Within ML-r²SCAN+rVV10, monoclinic Sb<sub>2</sub>AsS<sub>2</sub>(20-1) deposited on cubic CaTe(100) is found to have an interface dipole of 0.2 eV.